two-layer Pu3S2; ML-r2SCAN+rVV10 (remark: this method failed a lab check); work of adhesion: 0.389 J/m2
two-layer MgTe2; ML-r2SCAN+rVV10 (remark: this method failed a lab check); work of adhesion: 0.294 J/m2
two-layer SnSe; ML-r2SCAN+rVV10 (remark: this method failed a lab check); work of adhesion: 0.494 J/m2
two-layer LuSe2; ML-r2SCAN+rVV10 (remark: this method failed a lab check); work of adhesion: 0.339 J/m2
bilayer MnS; ML-r2SCAN+rVV10 (remark: this method failed a lab check); work of adhesion: 0.381 J/m2
two-layer CdTa2F12; ML-r2SCAN+rVV10 (remark: this method failed a lab check); work of adhesion: 0.306 J/m2
two-layer PdS2; ML-r2SCAN+rVV10 (remark: this method failed a lab check); work of adhesion: 0.400 J/m2
two-layer KGe2H3O3; ML-r2SCAN+rVV10 (remark: this method failed a lab check); work of adhesion: 0.261 J/m2